Estimates for ideal, clean interfaces

tetragonal CoPt(001) grown on rhombohedral Y₂C(0001) was studied in ML-predicted r2SCAN+rVV10, where its work of separation equals 3.96 J/m².
P63/mmc PdTe(10-10) on I4/mcm Cr5B3(101) was studied in ML-predicted r2SCAN+rVV10, where its work of separation equals 2.7 J/m².
Within ML-predicted r2SCAN+rVV10, cubic TiRu(100) grown on cubic InSb(100) (remark: this method failed a lab check: work of separation) is found to have a work of separation of 3.21 J/m².
Within ML-predicted r2SCAN+rVV10, Pm-3m TmMg(100) on Fm-3m ZrB12(100) is found to have a work of separation of 4.17 J/m².
rhombohedral NaNO₃(11-20) grown on orthorhombic Ag₂SeO₄(001) was studied in ML-predicted r2SCAN+rVV10, where its work of separation equals 0.52 J/m².
rhombohedral SmSI(0001) grown on rhombohedral RbTmS₂(10-14) was studied in ML-predicted r2SCAN+rVV10, where its work of separation equals 0.26 J/m².
cubic Laves phase ZrW₂(110) grown on rhombohedral perovskite LaCuO₃(10-14) was studied in ML-predicted r2SCAN+rVV10, where its work of separation equals 5.58 J/m².
cubic Laves phase LuIr₂(111) grown on trigonal MgBr₂(0001) was studied in ML-predicted r2SCAN+rVV10 (remark: this method failed a lab check: work of separation), where its work of separation equals 0.6 J/m².
Within ML-predicted r2SCAN+rVV10, hexagonal La(0001) grown on orthorhombic BaZnOS(010) (remark: this method failed a lab check: work of separation) is found to have a work of separation of 0.92 J/m².
Within ML-predicted r2SCAN+rVV10, Be(0001) on top of NiGe(111) (remark: this method has passed no lab check, and failed one on pairs that react) is found to have a work of separation of 2.3 J/m².
hexagonal LaBr₃(10-10) grown on cubic SiC₂N₄(111) was studied in ML-predicted r2SCAN+rVV10, where its work of separation equals 0.65 J/m².